Compound	Space group	Functional	Linear spin-splitting coefficient of the conduction band [eV Å]
RaCaOTe	P4/nmm	ML-r2SCAN + spin-orbit coupling	0.0000
Si28H12F4N4O2Te2	P-1	ML-r2SCAN + spin-orbit coupling	0.0000
NiGeO3	Cmcm	ML-r2SCAN + spin-orbit coupling	0.0000
seligmannite (PbCuAsS3)	-	ML-r2SCAN + spin-orbit coupling	0.7938
Cs3KMo2S8	P-3m1	ML-r2SCAN + spin-orbit coupling	0.0000
Be4Ga5Al3O16	P-1	ML-r2SCAN + spin-orbit coupling	0.0000
C9H7Te2N7O6	P-1	ML-r2SCAN + spin-orbit coupling	0.0000
CsH2	C2/m	ML-r2SCAN + spin-orbit coupling	0.0000
RbTlSiS3	Cmcm	ML-r2SCAN + spin-orbit coupling	0.0000
CsNa2BS3	Pmmn	ML-r2SCAN + spin-orbit coupling	0.0000
Ge6H14N8NiO2	P21/c	ML-r2SCAN + spin-orbit coupling	0.0000
Rb2CdI2F2	I4/mmm	ML-r2SCAN + spin-orbit coupling	0.0000
SbSeSF6	C2/c	ML-r2SCAN + spin-orbit coupling	0.0000
HgLu2O4	Pnma	ML-r2SCAN + spin-orbit coupling	0.0000
Cs2NaAu3(CN)6	P63/mmc	ML-r2SCAN + spin-orbit coupling	0.0000
Li17H13FO2	P-1	ML-r2SCAN + spin-orbit coupling	0.0000